Surrogate-model predictions for possibly hypothetical materials (not calculations)

Q: What does ML-r2SCAN+U give for K2Y3O5 (potassium yttrium oxide) (C2/m)?
A: The G-modulus is 50 GPa.

Q: What does ML-r2SCAN with HSE06's shift give for amorphous Si53Ti32C8Ge7 oxide (remark: a learned potential made the glass; this method failed a lab check)?
A: The estimated optical gap E_opt from Tauc extrapolation is 4.71 eV.

Q: What does ML-GGA-PBEsol give for B2SbTi8Tm (P6/mmm)?
A: The electron-phonon resistivity at 300 K is 73 μΩ cm.

Task: estimate the ML-r2SCAN meta-GGA result for Mg3Sn2Ta2O12 (magnesium tin tantalum oxide) (P-1) (remark: without LO-TO splitting).
Answer: highest Γ-point phonon frequency 849 cm^-1

Q: What does ML-r2SCAN meta-GGA give for a neutral Ga vacancy in GaAl3O6 (P-1) (Ga-rich)?
A: The formation energy is 9.89 eV.

Q: What does ML-r2SCAN meta-GGA give for the Ir-In compound Ir5In (C2/m)?
A: The formation energy is 0.03 eV atom⁻¹.

Q: What does ML-GW (G0W0@HSE06) give for PdRuF6 (palladium ruthenium fluoride) (P-31c)?
A: The estimated energy gap is 2.90 eV.

Q: What does ML-r2SCAN meta-GGA give for amorphous Mg-doped In2O3 (18 cation % Mg) (remark: a learned potential made the glass)?
A: The formation energy per atom is -2.01 eV atom⁻¹.

Q: What does ML-r2SCAN meta-GGA give for Sc6NiBi5 (P21212)?
A: The bare plasma frequency ωpl is 1.57 eV.

Task: estimate the ML-r2SCAN+rVV10 result for single-layer SnO in contact with graphite.
Answer: ideal work of separation (unrelaxed) 0.22 J m-2

Task: estimate the ML model of a dielectric-dependent hybrid + spin-orbit coupling result for LaGaO3/PbGe0.5Zr0.5O3 (substrate: SrTiO3(001)) (remark: this method failed a lab check).
Answer: CBO (PbZr0.5Ge0.5O3 − LaGaO3) -1.69 eV

Task: estimate the ML-r2SCAN+U result for KCoO2 (P63/mmc) (remark: without LO-TO splitting).
Answer: highest Γ-point phonon frequency 630 cm^-1